Surrogate-model predictions

crystal; functional; remark; result
film of hexagonal Pt₂Si₃(0001) on hexagonal Hf₅Al₃N(0001); ML-predicted r2SCAN+rVV10; -; interface separation energy 3.33 J m⁻²
film of zinc-blende BN(110) on PuBr3-type DyCl₃(001); ML-predicted r2SCAN+rVV10; -; interface separation energy 0.27 J m⁻²
Pnnm CrB4(101) on P-3m1 Sc2C(10-10); ML-predicted r2SCAN+rVV10; -; interface separation energy 2.32 J m⁻²
film of D03-ordered Fe₃Al(110) on orthorhombic ScAlN₂(110) [wurtzite (10-10)]; ML-predicted r2SCAN+rVV10; this method failed a lab check: work of separation; interface separation energy 2.3 J m⁻²
film of orthorhombic Pd₃S(001) on tetragonal Ta₂Se(001); ML-predicted r2SCAN+rVV10; -; interface separation energy 1.2 J m⁻²
P63/mmc Ru(0001) on R-3c CaCO3(10-14); ML-predicted r2SCAN+rVV10; this method failed a lab check: work of separation; interface separation energy 0.8 J m⁻²
P42/mnm TaO2(100) on I4/mcm Nb5Si3(101); ML-predicted r2SCAN+rVV10; -; interface separation energy 2.38 J m⁻²
film of WC-type ZrTe(101̄1) on body-centered cubic W(100); ML-predicted r2SCAN+rVV10; -; interface separation energy 3.41 J m⁻²
Pm-3n W(110) on Fddd InOF(101); ML-predicted r2SCAN+rVV10; this method failed a lab check: work of separation; interface separation energy 2.59 J m⁻²
film of monoclinic AlNbO₄(201̄) on cubic LiBr(100); ML-predicted r2SCAN+rVV10; -; interface separation energy 0.57 J m⁻²
film of cubic GaP(110) on orthorhombic Sr₃P₄(010); ML-predicted r2SCAN+rVV10; -; interface separation energy 0.94 J m⁻²
film of Cu3Au-type HfIr₃(110) on face-centered cubic Au(100); ML-predicted r2SCAN+rVV10; -; interface separation energy 3.73 J m⁻²
film of cubic NdSe(100) on Mn5Si3-type Y₅Si₃(101̄0); ML-predicted r2SCAN+rVV10; -; interface separation energy 1.55 J m⁻²
film of tetragonal TaAs(001) on tetragonal BaSe₃(001); ML-predicted r2SCAN+rVV10; this method failed a lab check: work of separation; interface separation energy 2.44 J m⁻²
film of cubic Nb₃Al₂C(100) on pyrochlore Bi₂Ru₂O₇(100); ML-predicted r2SCAN+rVV10; -; interface separation energy 4.81 J m⁻²
TiAl(101) on top of Nb₂C(011̄1) (anti-CdI2 type); ML-predicted r2SCAN+rVV10; this method has passed no lab check, and failed one on pairs that react; work of interfacial separation per unit area 3.75 J m⁻²
film of rhombohedral RbSmS₂(101̄1) on cubic Xe(111); ML-predicted r2SCAN+rVV10; -; interface separation energy 0.13 J m⁻²
Sb(0001) on top of NaF(110) (rock salt type); ML-predicted r2SCAN+rVV10; this method failed a lab check: a work of adhesion's change between two substrates; work of interfacial separation per unit area 0.2 J m⁻²
film of tetragonal TiAl(110) on cubic BaTe(100); ML-predicted r2SCAN+rVV10; this method failed a lab check: work of separation; interface separation energy 0.75 J m⁻²
film of tetragonal YSi₂(001) on rhombohedral CdCl₂(0001); ML-predicted r2SCAN+rVV10; this method failed a lab check: work of separation; interface separation energy 0.27 J m⁻²
film of pyrochlore Gd₂Ti₂O₇(110) on cubic InP(110); ML-predicted r2SCAN+rVV10; -; interface separation energy 0.65 J m⁻²
film of orthorhombic Ag₃Sn(100) on trigonal ZrTe₂(0001); ML-predicted r2SCAN+rVV10; -; interface separation energy 0.6 J m⁻²
film of matlockite-type PbBrF(001) on tetragonal Ca₄As₂O(001); ML-predicted r2SCAN+rVV10; -; interface separation energy 0.28 J m⁻²
film of α-Co₂Si(100) on cubic Cs₂SnCl₆(100); ML-predicted r2SCAN+rVV10; this method failed a lab check: work of separation; interface separation energy 0.55 J m⁻²
film of hexagonal YGa₂(101̄1) on tetragonal Ga₂Te₅(101); ML-predicted r2SCAN+rVV10; this method failed a lab check: work of separation; interface separation energy 1.17 J m⁻²
film of bcc Cr(110) on body-centered cubic Na(110); ML-predicted r2SCAN+rVV10; -; interface separation energy 1.47 J m⁻²
film of hexagonal Ti(101̄1) on cubic BaMoO₃(110); ML-predicted r2SCAN+rVV10; -; interface separation energy 3.3 J m⁻²
film of hexagonal FeSn(202̄1) on cubic Ir(110); ML-predicted r2SCAN+rVV10; -; interface separation energy 3.83 J m⁻²
film of orthorhombic Ba₂ZnSb₂(110) on hexagonal CdS(101̄0); ML-predicted r2SCAN+rVV10; -; interface separation energy 0.6 J m⁻²
film of face-centered cubic Al(110) on body-centered cubic W(100); ML-predicted r2SCAN+rVV10; -; interface separation energy 4.97 J m⁻²
film of tetragonal TaAs(103) on face-centered cubic Rh(100); ML-predicted r2SCAN+rVV10; -; interface separation energy 3.77 J m⁻²
film of cubic HfRu(100) on cubic VN(100); ML-predicted r2SCAN+rVV10; -; interface separation energy 3.68 J m⁻²